Surrogate-model predictions

surrogate r²SCAN+rVV10 gives a face-centered cubic Rh (111)/rhombohedral ZnSnF₆ (11-20) stack (remark: this method failed a lab check: work of separation) a work of separation of 0.7 J/m2.
surrogate r²SCAN+rVV10 predicts that a tetragonal Nb₂₁S₈ (100)/cubic ZrN (100) stack has a work of separation of 2.89 J/m2.
surrogate r²SCAN+rVV10 gives Cd(0001) on ZrN(110) (rock salt structure) (remark: this method has passed no lab check, and failed one on pairs that react) a work of separation of 2.01 J/m2.
surrogate r²SCAN+rVV10 predicts that a trigonal GeO₂ (10-11)/tetragonal Sr₄P₂O (001) stack has a work of separation of 1.85 J/m2.
surrogate r²SCAN+rVV10 gives a wolframite-type ZnWO₄ (010)/wurtz-stannite AgCd₂GaS₄ (100) stack a work of separation of 0.62 J/m2.
surrogate r²SCAN+rVV10 predicts that an orthorhombic Hf₃AlN (010)/tetragonal TeO₂ (101) stack (remark: this method failed a lab check: work of separation) has a work of separation of 5.06 J/m2.
surrogate r²SCAN+rVV10 gives a rhombohedral B₆As (10-11)/monoclinic BaBiO₃ (10-1) stack a work of separation of 3.61 J/m2.
surrogate r²SCAN+rVV10 gives Fm-3m Pt(100) on P4/nmm InBi(102) a work of separation of 2.85 J/m2.